| Formula | Functional | Remark | Result |
|---|---|---|---|
| HfSiO4/BiRh interface | ML-r2SCAN meta-GGA | a learned potential made the glass; this method failed a lab check | gate electrode EWF 4.47 eV |
| Hf0.1Si0.9O2 on 1L-MoS2 | ML-r2SCAN with hybrid band edges | a learned potential made the glass; this method failed a lab check | conduction band offset (barrier for electrons) 3.13 eV |